Predictions of a model fitted to DFT for possibly hypothetical materials (not calculations):

With ML-DFT (r2SCAN), we obtain for Sr3Cd4CuSn5Ir3 [#15] a reflectance (633 nm) of 53 %.
Calculations on Hf3TiO8 [#1] with ML-DFT (r2SCAN) yield a total infrared intensity of 14742 km/mol.
With ML-r²SCAN+U+rVV10, we obtain for Re4NiSnO16 [#147] a magnetisation of 0.06 T.
Calculations on AlSb/Zn0.25Cd0.75S0.4375Te0.5625 on GaSb(001) with ML-HSE06 + spin-orbit coupling yield a predicted first layer's gap of 1.5 eV.